Within ML-r2SCAN meta-GGA, NbB2 on InP(001) is found to have an interfacial energy of 1.1 J m⁻².
Ti2AlN deposited on Ga2AsP(110) was studied in ML-r2SCAN meta-GGA, where its interfacial energy equals -0.4 J m⁻².
ScNiSi deposited on InP(100) was studied in ML-r2SCAN meta-GGA, where its interfacial energy equals 0.0 J m⁻².
Within ML-r2SCAN meta-GGA, LaPb3 deposited on InAlAs2(001) is found to have an interfacial energy of -0.1 J m⁻².
Within ML-r2SCAN meta-GGA, VRh3 on InGaP2(110) is found to have an interfacial energy of 0.0 J m⁻².
FeCo2Ga deposited on InAs(110) was studied in ML-r2SCAN meta-GGA, where its interfacial energy equals 1.8 J m⁻².
Within ML-r2SCAN meta-GGA, YRh2 deposited on GaAs(110) is found to have an interfacial energy of 0.2 J m⁻².
ScGa3 deposited on AlGaSb2(001) was studied in ML-r2SCAN meta-GGA, where its interfacial energy equals 0.5 J m⁻².
Within ML-r2SCAN meta-GGA, FeGe on H-terminated diamond(001) is found to have an interfacial energy of 1.8 J m⁻².
ZrSi2 deposited on GaN(0001) was studied in ML-r2SCAN meta-GGA, where its interfacial energy equals 0.6 J m⁻².
Nb3Te on GaN(000-1) was studied in ML-r2SCAN meta-GGA, where its interfacial energy equals 0.6 J m⁻².
Within ML-r2SCAN meta-GGA, WB2 on diamond(111) is found to have an interfacial energy of 3.6 J m⁻².